# A fitted model's guesses for known or invented materials

When GaCoGe in P-4 is calculated with ML-DFT (r2SCAN), the bulk elastic modulus is 133 GPa.

We ran ML-r²SCAN, from the Fermi surface on Hf2O in Pnnm and found that its mean free-carrier plasma frequency ω_pl is 3.28 eV.

When In0.75Ga0.25As/AlAs on GaAs(001) is calculated with ML-HSE06+SOC (remark: this method failed a lab check), the conduction band offset (AlAs relative to In0.75Ga0.25As) is 0.68 eV.

We ran ML-DFT (r2SCAN) on LaYTh2Pd12 in Iba2, no. 45 and found that its formation energy is -0.89 eV per atom.

We ran ML-r²SCAN+rVV10 on Pa-3 RuS2(100) on Pm-3m HoHg(100) (remark: this method failed a lab check) and found that its work of separation is 3.43 J/m^2.

When a Sn-for-Ga substitution in Cu2GaAlTe4 in I-4, no. 82 is calculated with ML-hybrid DFT (HSE06) (remark: further charges may be stable), the trap level E_t − E_v (0/-) is 1.18 eV.

We ran ML-DFT (r2SCAN) on CaLaSc2Ga2 in P-3m1 and found that its estimated energy gap is 0.00 eV.

We ran ML-DFT (r2SCAN) on Ta9Ru7 in Pm-3m and found that its estimated energy gap is 0.00 eV.

We ran ML-PBE0 on magnesium metavanadate in Cmme, no. 67 and found that its static dielectric constant κ is 8.1.

We ran ML-r²SCAN+rVV10 on Ni(001) on SnO2(101) (rutile structure) (remark: this method failed a lab check) and found that its work of separation is 2.53 J/m^2.

We ran ML-DFT (r2SCAN) on Ni3IrRh2 in C2/m, no. 12 and found that its formation energy is 0.05 eV per atom.

We ran ML-r²SCAN with hybrid band edges on Si3Ge with a Si0.7Ga0.3O1.85 overlayer (remark: a learned potential made the glass; this method failed a lab check) and found that its conduction band offset (Si0.7Ga0.3O1.85 relative to Si3Ge) is 2.00 eV.

We ran ML-DFT (r2SCAN) on Ca2Mg in Fddd, no. 70 and found that its ρ(300 K) is 15.3 μΩ-cm.

When the (001) facet of C3H9N9O in P2_1, no. 4 is calculated with ML-DFT (r2SCAN), the ionization potential is 6.42 eV.

When glassy Se71S29 (at.%) is calculated with ML-hybrid DFT (HSE06) (remark: a learned potential made the glass), the estimated electronic band gap ignoring tail states is 2.49 eV.

We ran ML-r²SCAN+U on a neutral Te vacancy in ZnTe2S5 in Pbcn, no. 60 (Te-rich) and found that its ΔE_f is 1.19 eV.

When glassy Si0.49Ti0.48Nb0.03O1.01N0.67 is calculated with ML-r²SCAN+rVV10 (remark: a learned potential made the glass), the Young's modulus is 135 GPa.

We ran ML-r²SCAN+rVV10 with HSE06 band edges on a trigonal SrZn2As2(0001)/tetragonal Si3Ge(210) [diamond structure (310)] stack and found that its valence band offset (SrZn2As2 relative to Si3Ge) is -0.02 eV.

When calcium telluride in F-43m, no. 216 is calculated with ML-r²SCAN+rVV10, quasi-harmonic to first order, the α_V/3 at 300 K (r2SCAN) is 4.9 10⁻⁶/K.

When Y3Mg6Cu5Si6Pt in Cm, no. 8 is calculated with ML-DFT (r2SCAN), the ρ(300 K) is 23.5 μΩ-cm.

When InS2 in C2/m, no. 12 (absolute temperature 300 K) is calculated with ML-r²SCAN+rVV10, the κ_L (isotopically pure) is 5.5 W/m-K.

We ran ML-DFT (r2SCAN) on the (010) facet of Na2Se2O7 in P-1, no. 2 and found that its ionization potential is 8.05 eV.

We ran ML-hybrid DFT (HSE06) on CrMoW2O12 in Amm2, no. 38 and found that its estimated energy gap is 2.44 eV.

When glassy WO3–ZrO2 (95 mol% WO3, 5 mol% ZrO2) is calculated with ML-r²SCAN+rVV10 (remark: a learned potential made the glass), the ρ is 5.35 g/cm^3.

When the (100) facet of Rb3CoSe3 in Cmce, no. 64 is calculated with ML-r²SCAN+rVV10, the ionization potential is 3.46 eV.

We ran ML-r²SCAN+rVV10 on CsBiZn2Br8 in R-3, no. 148 and found that its hole effective mass m_h* is 4.5 mₑ.

When Li2SrO4 in I4_1/a, no. 88 is calculated with ML-hybrid DFT (HSE06), the electronic part of the relative permittivity (ε_el) is 2.90.

We ran ML-DFT (r2SCAN) on Sc4TiRh5 in P4/mmm, no. 123 and found that its estimated energy gap is 0.00 eV.

We ran ML-r²SCAN+U on SrV2CrIn2F10 in C2/c, no. 15 (absolute temperature 300 K) and found that its κ_L (isotopically pure) is 0.92 W/m-K.

When Sr3SnSe4 in Cmmm, no. 65 is calculated with ML-r²SCAN+rVV10, the bulk elastic modulus is 48.3 GPa.

We ran ML-PBEsol+SOC on Zr5Sb3Se in P6_3/mcm, no. 193 and found that its ρ(300 K) is 84 μΩ-cm.

When melt-quenched amorphous Ni67Hf22Si11 (at.%) is calculated with ML-DFT (r2SCAN) (remark: a learned potential made the glass), the energy of formation is -0.42 eV per atom.